Neural-network predictions for real and hypothetical materials (not simulated directly)

Q: What does ML-DFT-r2SCAN give for Ba2GeO3 in #166?
A: The strongest infrared line's intensity is 1287 km/mol.

Task: estimate the ML-DFT-r2SCAN result for GaHf4Mn5 in P4/mmm.
Answer: largest spin moment within a sphere 3.43 μB

Task: estimate the ML-r2SCAN+rVV10 shifted to the HSE06 gap result for SbPSe3 in Pnma.
Answer: direct absorption at 589 nm 42.5 per μm

Task: estimate the ML-r2SCAN shifted to the HSE06 gap result for CsAu2Se3 in R-3m.
Answer: birefringence at 589 nm 1.03

Task: estimate the ML-DFT-r2SCAN result for Mo5NiB2 in #140.
Answer: wavelength (dip in reflectance) 434 nm

Task: estimate the ML-r2SCAN shifted to the HSE06 gap result for CuPd(TeO3)3 in #2.
Answer: refractive index at 589 nm 2.28

Q: What does ML-DFT-r2SCAN give for Th2TlZnSi3Au in Fdd2?
A: The elastic constant (C13) is 69 GPa.

Q: What does ML-DFT-r2SCAN give for Ca2Sc5Mn4Cu5 in #146?
A: The lead of parallel spins over the best other order is -33 meV per magnetic atom.